These calculated values have been blurred a little, so none is exact

diamond cubic Si [Fd-3m], S on Si's site next to interstitial C by approximate HSE06 hybrid DFT (remark: S_Si–C_i(0) can rearrange into a lower defect; S_Si–C_i(0) has rearranged away from the named sites; S_Si–C_i can rearrange into a lower defect) => (0/+1) thermodynamic transition level above the valence band edge -0.13 eV